Estimates for ideal, clean interfaces

Cmcm YGe3(001) on Pm-3m LaPd3(111) was studied in surrogate r2SCAN+rVV10, where its work of separation equals 2.2 J/m².